This document contains no calculations or measurements, only machine-learned estimates of what each named method would give. Some random noise has been added.

For Zn on Sc's site next to interstitial B in cubic Sc2O3 (Ia-3), the E_b (positive if bound) for neutral pair from neutral constituents at the ML-estimated HSE06 level of theory is about 5.22 eV.
According to ML-estimated HSE06, the E_b for neutral pair from neutral constituents (> 0 is attractive) for Te-site Sb paired with Cd-site Ca in CdTe (cadmium(II) telluride) equals 0.41 eV.
Based on ML-estimated HSE06, the association energy (positive = bound) for neutral defects for the Mnᵢ–Si_Ti center in tetragonal SrTiO₃ (I4/mcm) is estimated at about 0.9 eV.
For a system consisting of C on Sn's site next to interstitial vanadium in alpha-SnO (P4/nmm), the ML-estimated HSE06 pair binding energy (positive if bound) for neutral pair from neutral constituents is 1.32 eV.
The short answer is that the ML-estimated HSE06 binding energy of the complex for neutral defects (positive = bound) for Ba on B's site next to interstitial Pd in h-BN (P63/mmc) is 5.6 eV.
We consider a pair made of palladium incorporated on the germanium sublattice and tellurium incorporated on the oxygen sublattice (PdGe–TeO) in tetragonal germanium dioxide, for which the ML-estimated HSE06 E<sub>bind</sub> (neutral pair from neutral constituents, positive = bound) is 2.2 eV.
The table lists the ML-estimated HSE06 binding energy (positive if they attract) (between neutral defects) for the H–Cr complex (H_O–Crᵢ) in ferroelectric orthorhombic hafnia as 3.20 eV.
The short answer is that the ML-estimated HSE06 pair binding energy for neutral pair from neutral constituents (energy cost of separating the pair) for a Se–Hf defect pair (Se_O–Hf_i) in beta-gallium(III) oxide (C2/m, no. 12) is -0.6 eV.
The table lists the ML-estimated HSE06 association energy (> 0 is attractive) for neutral pair from neutral constituents for the C(O)–P(O) pair in hexagonal lanthanum sesquioxide as 1.7 eV.
The value we adopt for the ML-estimated HSE06 complex binding energy (isolated defects minus complex) for neutral defects of a vacancy of O next to Sb on Si's site in ZrSiO4 (I41/amd) is 3.7 eV.
Note on As_Ce–Sc_i in ceria (cerium(IV) oxide): binding energy of the complex (energy released on pairing) for neutral pair from neutral constituents with ML-estimated HSE06 is 2.92 eV.
If you need the binding energy (> 0 is attractive) for neutral pair from neutral constituents for the niobium-titanium pair (Nb$_{\mathrm{i}}$–Ti$_{\mathrm{i}}$) in zinc-blende ZnS (F$\bar{4}$3m, no. 216), ML-estimated HSE06 gives 2.7 eV.
The binding energy (positive if they attract) (between neutral defects) obtained with ML-estimated HSE06 for interstitial N next to interstitial vanadium in zinc-blende InP (F-43m) is 3.2 eV.
The ML-estimated HSE06 number for the binding energy (positive if they attract) (between neutral defects) of a F–Mo defect pair (F_O–Mo_i) in tetragonal germanium(IV) oxide is about 0.16 eV.
